Estimates, from a fitted model

For each compound: ML-estimated elastic constant C12 [GPa]; ML-estimated maximum zone-centre phonon frequency [cm⁻¹]; ML-estimated volume modulus [GPa]
Mn3Y2(SeO4)3 = 49.6, 817, 70
Fe0.76Ni0.24 = 122, 291, 130
Fe0.49Ni0.51 = 106, 272, 180
HgP2 = 39.9, 472, 54
Ba2B0.1466C2.7845 (I-43d, no. 220) = 24.5, 1736, 39
Al7Mo3 = 91, 424, 160
LiYCl4 = 18.9, 304, 29
Hf0.92In0.08O1.909 = 164, 762, 200
NaZnCl3 (Pm-3m, no. 221) = 16.6, 294, 23
Al0.8Co5.688Ni0.632W0.88 (Pm-3m, no. 221) = 170, 332, 210
Zn0.74Fe0.09Mn0.09Mg0.08Al2O4 = 171, 806, 210
HoFe6Si6 = 97, 459, 180
MgS2F14 = 4.23, 1130, 9
Ce0.9Nd0.1 = 15.2, 181, 22
DySe = 20.0, 180, 80
Li2TeBr6 = 11.8, 269, 17
La3In2Ga3O12 = 95, 721, 140
NiRhSi4 = 120, 391, 160
Mn2InCoNiPt5 = 140, 238, 190
LiBrO3 = 19.1, 823, 30
YMn4In8 = 35.2, 213, 67
Ho2Al3As3H6O18 = 70, 2052, 110
Sr0.7Ca0.3O = 52, 375, 100
Y2Ti3CoO10 = 129, 785, 180